Estimated by a model fitted to DFT

Crystal	Symmetry	Case	Functional	Result
Si2N2O	Cmc21	La on Si's site next to interstitial vanadium (V, which isn't a vacancy)	surrogate HSE06	pairing energy (($\mathrm{La_{Si}}$-$\mathrm{vanadium_{i}}$)[2+] from $\mathrm{La_{Si}}$[0] + $\mathrm{vanadium_{i}}$[2+], energy released on pairing) 2.19 eV
w-aluminum nitride	-	complex formed by a Si dopant on an Al site and a Zn dopant on an Al site	ML-predicted HSE06	pairing energy (Fermi energy at the conduction band edge, energy released on pairing) 0.53 eV
CuAu-type GaInAs$_{2}$	-	complex formed by a Cd dopant on a Ga site and a Mg dopant on a Ga site, compositionally ordered alloy	surrogate HSE06	pairing energy (neutral pair from neutral constituents, energy released on pairing) -0.04 eV
rock-salt magnesium oxide	-	complex formed by an Al dopant on a Mg site and the Mg self-interstitial	estimated HSE06	pairing energy (neutral pair from neutral constituents, energy released on pairing) 0.71 eV
Cu2O	Pn-3m	S on O's site next to interstitial Be	estimated HSE06	pairing energy (($\mathrm{S_{O}}$-$\mathrm{Be_{i}}$)[+] from $\mathrm{S_{O}}$[0] + $\mathrm{Be_{i}}$[+], energy released on pairing) -0.04 eV
monoclinic HfO2	P21/c	Ca on Hf's site next to interstitial Fe	estimated HSE06	pairing energy (neutral pair from neutral constituents, energy released on pairing) 5.02 eV
theta-alumina	-	complex formed by a missing Al atom and interstitial Cu	estimated HSE06	pairing energy (($\mathrm{V_{Al}}$-$\mathrm{Cu_{i}}$)[2+] from $\mathrm{V_{Al}}$[0] + $\mathrm{Cu_{i}}$[2+], energy released on pairing) 2.93 eV
α-gallium nitride	-	complex formed by a Hf dopant on a Ga site and a Sn dopant on a Ga site	ML-estimated HSE06	pairing energy (($\mathrm{Hf_{Ga}}$-$\mathrm{Sn_{Ga}}$)[0] from $\mathrm{Hf_{Ga}}$[+] + $\mathrm{Sn_{Ga}}$[+] + 2 e⁻, energy released on pairing) -0.31 eV